Task: estimate the ML-r2SCAN meta-GGA result for the (010) surface of Y3Be2B4 (Pmmm).
Answer: work function φ 3.13 eV